Rough figures, taken from calculations and perturbed at random

When S on C's site next to Ti on Si's site in 4H-SiC is calculated with approximate HSE06, the Fermi-level-dependent binding energy at the conduction band's bottom is 1.77 eV.

When Zn on the Al site beside C in place of one N atom in wurtzite AlN is calculated with approximate HSE06 (remark: C_N–Zn_Al(+4) can rearrange into a lower defect; C_N–Zn_Al(+4) may not be converged; C_N(+4) may not be converged), the fixed-charge binding energy (q = +4) is 3.63 eV.

When a vacant Y site beside Ca on the Y site in bixbyite Y2O3 is calculated with approximate HSE06 (remark: the host may rearrange around Ca_Y–v_Y(+1); the host may rearrange around Ca_Y–v_Y(0)), the position of the +1/0 level above the VBM is 1.21 eV.

When a single N vacancy as a nearest neighbour of Hf at a site normally held by Si in β-Si3N4 is calculated with approximate HSE06, the +3/+1 charge-state transition energy above the VBM is -0.18 eV.

We ran approximate HSE06 on a complex of fluorine replacing an oxygen atom and a hafnium atom occupying a germanium site in hexagonal GeO2 (remark: F_O–Hf_Ge(-1) has rearranged away from the named sites) and found that its position of the +1/-1 level above the VBM is 4.09 eV.

We ran approximate r2SCAN on vacancy-mediated Fe diffusion in La2O3 (space group P-3m1) (hexagonal, on La's site, paired with a vacancy of La, charge -3, unpaired electrons: 5) and found that its energy barrier for diffusion (excluding formation) (within the (0 0 1) plane) is 0.68 eV.

We ran approximate HSE06 on interstitial H beside a missing Al atom in α-Al2O3 (remark: the host may rearrange around v_Al–H_i(+1); v_Al can rearrange into a lower defect) and found that its fixed-charge binding energy for v_Al(0) + H_i(+1) → v_Al–H_i(+1) is 1.76 eV.

We ran approximate HSE06 on a vacant Zr site in zircon, ZrSiO4 (remark: v_Zr(-4) may not be converged) and found that its -2/-4 ionization level above the VBM is 1.96 eV.

When Y at a site normally held by Hf with a single Nb atom replacing Hf as its nearest neighbour in m-HfO2 is calculated with approximate HSE06, the E_B (neutral) is 3.81 eV.

We ran approximate HSE06 on As on C's site next to Mg on C's site in diamond and found that its E_B (neutral) is 5.65 eV.

When C substituting for N and substitutional Al on the B site side by side in h-BN (space group P63/mmc) is calculated with approximate HSE06, the stabilization energy of the pair in Al_B(0) + C_N(-1) → Al_B–C_N(-1) is -0.08 eV.

When Sn substituting for Ga in the first coordination shell of a single S atom replacing As in ZB GaAs is calculated with approximate HSE06, the fixed-charge binding energy for S_As(+1) + Sn_Ga(+1) → S_As–Sn_Ga(+2) is -0.39 eV.

When Sc occupying one Ga site and substitutional Ca on the Ga site on neighbouring sites in wurtzite GaN (space group P63mc) is calculated with approximate HSE06, the association energy for Ca_Ga(-1) + Sc_Ga(0) → Ca_Ga–Sc_Ga(-1) is 0.31 eV.